Approximate values from a learned model.

Fd-3m C(100) on Pna21 BiInO3(100) / ML-r2SCAN+rVV10 with HSE06 band edges / valence band lineup (C measured from BiInO3): 1.2 eV
cubic PbTiO3(100) covered by post-perovskite CaPtO3(010), coincidence cell 2 / ML-r2SCAN+rVV10 with HSE06 band edges / valence band lineup (CaPtO3 measured from PbTiO3): -0.1 eV
orthorhombic ScAlN2(010) [wurtzite (10-10)] covered by perovskite GdGaO3(100) / ML-r2SCAN+rVV10 with HSE06 band edges (remark: 4f levels left out) / valence band lineup (GdGaO3 measured from ScAlN2): -2.4 eV
rhombohedral CdCl2(0001) covered by cubic NaCl(100) / ML-r2SCAN+rVV10 with HSE06 band edges / valence band lineup (NaCl measured from CdCl2): 1.3 eV